formula & space group & system & method & IP [eV] \\
\hline
Ba2 F2 O9 Ti4(10-1) slab & C2/m, No. 12 & from the bulk band edges & ML-r²SCAN & 6.3 \\